Machine-learning estimates for materials that may not exist.

With ML-r2SCAN with hybrid band edges, we obtain for a GaN channel with an amorphous BPO4 dielectric (remark: a learned potential made the glass; this method failed a lab check) a CBO (insulator minus the semiconductor) of 4.87 eV.

Calculations on a (20-21)-oriented surface of Li11Mg2N5 [P6_3/mmc] with ML-DFT-r2SCAN yield an ionization potential of 2.67 eV.

With an ML model of the study of adsorption in HSE06 (starting from r2SCAN's structures), we obtain for a (0 0 1)-oriented surface of La5Au2Sb [I4/mcm] a HSE06 ΔE_ads(H) of -0.85 eV.

With ML-DFT-r2SCAN, we obtain for Ti5Ir4Pt [P4/mmm] a bulk modulus of 231 GPa.

Calculations on the Ir(001)–N-ended ε-Fe2N-structured Ta2N(0001) interface with ML-r2SCAN+rVV10 (remark: this method failed a lab check) yield a work of interfacial separation per unit area of 3.23 J m⁻².

With ML-r2SCAN+rVV10, we obtain for Sr3LaScTe6 [R-3c] a valence-band hole effective mass of 0.66 m₀.

Calculations on a (1 0 0)-oriented surface of TiGaIn2 [Pna2_1] with ML-DFT-r2SCAN yield a surface energy γ of 0.93 J m⁻².

With ML-DFT-r2SCAN, we obtain for a (20-23)-oriented surface of Ba7Au3 [P6_3mc] a workfunction of 2.36 eV.